Estimated by a model fitted to DFT

Within surrogate r²SCAN+rVV10, cubic Fe(100)/orthorhombic BaCl2(100) (remark: this method failed a lab check: work of separation) is found to have an ideal work of separation (W_sep) of 0.53 J/m².
Pm-3m HoHg(111) on F-43m CdTe(110) was studied in surrogate r²SCAN+rVV10 (remark: this method failed a lab check: work of separation), where its ideal work of separation (W_sep) equals 1.68 J/m².
Within surrogate r²SCAN+rVV10, rock-salt LiF(100)/orthorhombic In4Se3(100) is found to have an ideal work of separation (W_sep) of 0.33 J/m².
Within surrogate r²SCAN+rVV10, Im-3m W(111) on Fm-3m LiBr(110) (remark: this method failed a lab check: work of separation) is found to have an ideal work of separation (W_sep) of 0.73 J/m².
Within surrogate r²SCAN+rVV10, hexagonal PtSn(10-10)/scheelite-type SrZnF4(101) (remark: this method failed a lab check: work of separation) is found to have an ideal work of separation (W_sep) of 0.77 J/m².
Within surrogate r²SCAN+rVV10, Mo2C(110) covered by Ba(110) (remark: this method has passed no lab check, and failed one on pairs that react) is found to have a separation work of 2.1 J/m².
Within surrogate r²SCAN+rVV10, cubic CoGa(111)/rhombohedral KPrTe2(0001) (remark: this method failed a lab check: work of separation) is found to have an ideal work of separation (W_sep) of 0.58 J/m².
tetragonal Ba2ZnN2(101)/orthorhombic BaH2(001) was studied in surrogate r²SCAN+rVV10, where its ideal work of separation (W_sep) equals 1.22 J/m².